Learned estimates of DFT results for real and hypothetical materials:

When monoclinic Cd3 O1 Se3 Te5 W3 (P2₁/c) is calculated with ML-r²SCAN + SOC, the SOC-induced valence-band spin splitting is 0.0 meV.

We ran ML-r²SCAN+rVV10 on amorphous K21Sb30Ga17Se32 (remark: a learned potential made the glass) and found that its average number of nearest neighbors per atom is 4.

When tetragonal O8 P2 Sc1 Y1 (I-4m2) is calculated with ML-r²SCAN, the maximum k_t² is 0.2 %.

We ran ML-HSE06 + SOC on an In₀.₄₃₇₅Al₀.₅₆₂₅As/In₀.₂₅Ga₀.₇₅As₀.₈₇₅Sb₀.₁₂₅ heterostructure on a (001) GaAs₀.₅Sb₀.₅ substrate and found that its predicted bandgap of the first layer is 1.5 eV.

We ran ML-r²SCAN on ZnGa3Al2 (P-1) and found that its density of states at the Fermi energy including spin-orbit interaction is 0.34 per eV per atom.

When YCoO3 (Pnma) is calculated with ML-HSE, the energy of the lowest non-ferromagnetic order relative to the ferromagnetic state is -20 meV per magnetic atom.

We ran ML-r²SCAN+U on monoclinic Cu4 Mg1 O5 (C2/m) and found that its saturation magnetic polarisation Js is 0.00 T.

When cubic Nb1 S1 Sn1 (F-43m) is calculated with ML-r²SCAN, the Re εr at 633 nm wavelength is 7.

We ran ML-HSE on cubic Ac3 Se2 Te2 (I2₁3) and found that its predicted band gap including spin-orbit coupling is 0.0 eV.

We ran ML-r²SCAN+rVV10 on orthorhombic O1 Rb3 S2 Se2 (P2₁2₁2₁) and found that its ΘD from the first moment of the phonon DOS is 309 K.

We ran ML-r²SCAN on orthorhombic Ag3 Au7 Cu2 (Fmmm) and found that its C_abs/V of a small sphere in water (400–700 nm) is 33 μm²/μm³.

When K2Si2Se5 (C2/c) is calculated with ML-r²SCAN+rVV10, the longitudinal sound velocity is 2.9 km s⁻¹.